Zr₃Te₆C₂Se₄ (Pbam, no. 55), oxygen dopant on a tellurium site (O_Te)
functional: ML-HSE
remark: further charges may be stable
(+/0) charge transition level above the VBM: 0.02 eV

Sr7Hf(BO3)6 (R-3), Mg on Sr's site
functional: ML-r²SCAN with HSE06 band edges
remark: further charges may be stable
(+/0) charge transition level above the VBM: 1.14 eV

barium sulfide (Fm-3m, no. 225), barium self-interstitial (Baᵢ)
functional: ML-DD-RSH-CAM
remark: further charges may be stable
(+/0) charge transition level above the VBM: 3.75 eV

Cs₆MoP₄ (P6₃mc, no. 186), cesium self-interstitial (Csᵢ)
functional: ML-HSE
remark: further charges may be stable
(+/0) charge transition level above the VBM: 1.13 eV

LaBi₃O₆ (P1, no. 1), chlorine dopant on an oxygen site (Cl_O)
functional: ML-r²SCAN with HSE06 band edges
remark: further charges may be stable
(+/0) charge transition level above the VBM: 2.70 eV

ScGd₇O₁₂ (C2/c, no. 15), scandium self-interstitial (Scᵢ)
functional: ML-r²SCAN with HSE06 band edges
remark: further charges may be stable
(+/0) charge transition level above the VBM: 4.77 eV

La₃Au₃Sb₄ (P-43m, no. 215), lanthanum antisite on the gold site (La_Au)
functional: ML-r²SCAN with HSE06 band edges
remark: further charges may be stable
(+/0) charge transition level above the VBM: 0.78 eV

germanium monosulfide (Pnma, no. 62), chromium dopant on a germanium site (Cr_Ge)
functional: ML-r²SCAN+rVV10 with HSE06 band edges
remark: further charges may be stable
(+/0) charge transition level above the VBM: 0.20 eV

MgGa₂GeP₄ (Pc, no. 7), magnesium vacancy defect (Vac_Mg)
functional: ML-HSE
remark: further charges may be stable
(+/0) charge transition level above the VBM: 0.48 eV

lithium hexafluoroaluminate (Pna2₁, no. 33), sulfur dopant on a fluorine site (S_F)
functional: ML-HSE
remark: further charges may be stable
(+/0) charge transition level above the VBM: 4.00 eV

cobalt diphosphide (P2₁/c, no. 14), hydrogen at an interstitial site (Hᵢ)
functional: ML-HSE
remark: further charges may be stable
(+/0) charge transition level above the VBM: 0.65 eV

tricalcium tungstate (R-3, no. 148), fluorine dopant on an oxygen site (F_O)
functional: ML-HSE
remark: further charges may be stable
(+/0) charge transition level above the VBM: 3.88 eV

ordered Na₁.₅Li₀.₅TiSe₃ (P-3m1, no. 164), lithium antisite on the selenium site (Li_Se)
functional: ML-DD-RSH-CAM
remark: further charges may be stable
(+/0) charge transition level above the VBM: 1.13 eV

Sr₆CaHf(BO₃)₆ (R-3, no. 148), boron vacancy defect (Vac_B)
functional: ML-r²SCAN with HSE06 band edges
remark: further charges may be stable
(+/0) charge transition level above the VBM: 1.72 eV

ErMoO₄Cl (C2/m, no. 12), oxygen antisite on the chlorine site (O_Cl)
functional: ML-r²SCAN with HSE06 band edges
remark: further charges may be stable; 4f levels left out
(+/0) charge transition level above the VBM: 1.51 eV

BeZnSn2As4 (I-4), neodymium at the tin position
functional: ML-HSE
remark: further charges may be stable; 4f levels left out
(+/0) charge transition level above the VBM: 0.01 eV